Estimates for ideal, clean interfaces

formula & theory & work of separation per unit area [J m⁻²] \\
\hline
orthorhombic CuTe(001)/bcc Nb(110) junction & ML-predicted r2SCAN+rVV10 & 2.11 \\